These calculated values have been blurred a little, so none is exact.

With the approximate HSE06 functional, the pair binding energy for neutral defects (isolated defects minus complex) for a Sc-on-Hf substitution neighboring Li at an interstitial site (Sc_Hf–Liᵢ) in monoclinic hafnium(IV) oxide (P2₁/c, No. 14) works out to about 5.54 eV.
Approximate HSE06 predicts the pair binding energy for neutral defects (isolated defects minus complex) for a substitutional Si dopant neighboring a C interstitial (Si_C–Cᵢ) in diamond (carbon) to be 1.01 eV.
The entry for an Al-on-Ga substitution neighboring an Al-on-Ga substitution (Al_Ga–Al_Ga) in beta-gallium sesquioxide records the approximate HSE06 pair binding energy for neutral defects (isolated defects minus complex) as 0.4 eV.
For a system consisting of a Ga-on-Sn substitution neighboring a Nb-on-Sn substitution (Ga_Sn–Nb_Sn) in rutile tin(IV) oxide (P4₂/mnm, No. 136), the approximate HSE06 pair binding energy for neutral defects (isolated defects minus complex) is about 2.70 eV.
Next is a Ga-on-Mg substitution neighboring a Na-on-Mg substitution (Ga_Mg–Na_Mg) in periclase (magnesium monoxide), where approximate HSE06 puts the pair binding energy for neutral defects (isolated defects minus complex) at 6.18 eV.
The approximate HSE06 functional places the pair binding energy for neutral defects (isolated defects minus complex) for a vacancy on the O sublattice neighboring H at an interstitial site (V_O–Hᵢ) in beta-gallium sesquioxide (C2/m, No. 12) (remark: the atom fills the vacancy) at about 0.5 eV.
Property: pair binding energy for neutral defects (isolated defects minus complex); system: Ga on Zn's site next to interstitial O in InGaZnO4 (P2/m, an ordered alloy); approximate HSE06 value: about 0.93 eV.
Approximate HSE06 puts the pair binding energy for neutral defects (isolated defects minus complex) for F on O's site next to Ti on Ga's site in β-Ga2O3 (C2/m) at 0.0 eV.
Our approximate HSE06 estimate of the pair binding energy for neutral defects (isolated defects minus complex) for a Cl-on-S substitution neighboring a vacancy on the S sublattice (Cl_S–V_S) in 2H-moly disulfide (P6₃/mmc, No. 194) is about 1.0 eV.
Method: approximate HSE06; property: pair binding energy for neutral defects (isolated defects minus complex); structure: a C-on-O substitution neighboring a Zr-on-Si substitution (C_O–Zr_Si) in alpha-quartz silicon(IV) oxide (P3₂21, No. 154); value: -0.59 eV.
The value we adopt for the approximate HSE06 pair binding energy for neutral defects (isolated defects minus complex) of a N-on-Te substitution neighboring a vacancy on the Zn sublattice (N_Te–V_Zn) in zinc-blende ZnTe (remark: N_Te–v_Zn can rearrange into a lower defect) is about 0.4 eV.
For Ge on Zr's site next to Sc on Zr's site in monoclinic ZrO2 (P21/c), the pair binding energy for neutral defects (isolated defects minus complex) at the approximate HSE06 level of theory is about 0.43 eV.
Evaluating the pair binding energy for neutral defects (isolated defects minus complex) for a substitutional In dopant neighboring a substitutional Sb dopant (In_Ge–Sb_Ge) in diamond-cubic germanium (Fd3̄m, No. 227) with approximate HSE06 gives 1.0 eV.
The approximate HSE06 prediction for the pair binding energy for neutral defects (isolated defects minus complex) of a Ga-on-Zn substitution neighboring a Ga-on-Zn substitution (Ga_Zn–Ga_Zn) in wurtzite zinc monoxide (P6₃mc, No. 186) is -0.4 eV.
The pair binding energy for neutral defects (isolated defects minus complex) for a vacancy of O next to interstitial H in monoclinic ZrO2 (P21/c) (remark: the atom fills the vacancy), according to approximate HSE06, is about 2.13 eV.
